Neural-network predictions for possibly hypothetical materials

Within ML-r²SCAN, amorphous B35Si34K31 oxide (remark: a learned potential made the glass) is found to have a zero-frequency dielectric constant of 5.33.